calcium vanadium boride (CaVB₄) (space group P6/mmm, no. 191) by ML-r²SCAN -> plasma frequency 3.87 eV
LaScMnGe2 (space group I-4m2) by ML-r2SCAN, from the Fermi surface -> mean plasma frequency 1.34 eV
MgFe7B3 (space group I41/amd) by ML-r²SCAN -> plasma frequency 3.05 eV
Y2MnPt7P3 (space group I-4m2) by ML-r²SCAN -> plasma frequency 2.71 eV
barium niobium vanadium sulfide (Ba₂Nb₃V₂S₁₄) (space group C2/m, no. 12) by ML-r2SCAN+rVV10 -> plasma frequency 1.14 eV
Pd₃NiCo₈ intermetallic (space group R3m, no. 160) by ML-r²SCAN -> plasma frequency 5.88 eV
lanthanum scandium zinc silicide (LaScZn₂Si₂) (space group P3̄m1, no. 164) by ML-r²SCAN -> plasma frequency 3.34 eV
Dy6Co2In (space group Immm) by ML-r²SCAN -> plasma frequency 1.60 eV